Estimates for ideal, clean interfaces

Fm-3m TiN(100) on Fm-3m SrPo(100) by estimated r2SCAN+rVV10 (remark: this method failed a lab check: work of separation) → separation work 0.59 J/m²
Na<sub>4</sub>OI<sub>2</sub>(001)/TiS<sub>3</sub>(001) interface by estimated r2SCAN+rVV10 → separation work 0.26 J/m²
CoGe(001)/Li(100) interface by estimated r2SCAN+rVV10 → separation work 2.44 J/m²
Os(10-10)/LaZn<sub>5</sub>(11-21) interface by estimated r2SCAN+rVV10 → separation work 3.77 J/m²
I-42d CdSiAs2(101) on Pm-3m BaSnO3(110) by estimated r2SCAN+rVV10 → separation work 0.81 J/m²
Fm-3m BaSe(100) on I-42d CuBS2(110) by estimated r2SCAN+rVV10 → separation work 0.47 J/m²
Ge(110)/FeAs<sub>2</sub>(010) interface by estimated r2SCAN+rVV10 → separation work 1.39 J/m²
Y<sub>3</sub>Ge<sub>5</sub>(011)/LaCd(100) interface by estimated r2SCAN+rVV10 → separation work 2.82 J/m²
Zn<sub>2</sub>SnO<sub>4</sub>(100) [spinel (110)]/YNiBi(110) interface by estimated r2SCAN+rVV10 → separation work 2.03 J/m²
SrF<sub>2</sub>(111)/Co(0001) interface by estimated r2SCAN+rVV10 (remark: this method failed a lab check: a work of adhesion's change between two substrates) → ideal work of separation (W<sub>sep</sub>) 0.47 J/m²
ThCl<sub>4</sub>(100)/RbSmSe<sub>2</sub>(0001) interface by estimated r2SCAN+rVV10 → separation work 0.3 J/m²
TmN(100)/rhombohedral CuAlO<sub>2</sub>(01-12) interface by estimated r2SCAN+rVV10 → separation work 0.89 J/m²
Ni<sub>2</sub>B(110)/NbPd<sub>3</sub>(101) interface by estimated r2SCAN+rVV10 → separation work 5.18 J/m²
SrAg<sub>5</sub>(0001)/Ag(100) interface by estimated r2SCAN+rVV10 → separation work 2.14 J/m²
Sc-terminated ScB<sub>2</sub>(0001)/Ni(001) interface by estimated r2SCAN+rVV10 (remark: this method has passed no lab check, and failed one on pairs that react) → ideal work of separation (W<sub>sep</sub>) 4.49 J/m²
InGaP<sub>2</sub>(112) [zincblende (110)]/cubic CsPbBr<sub>3</sub>(110) interface by estimated r2SCAN+rVV10 → separation work 0.48 J/m²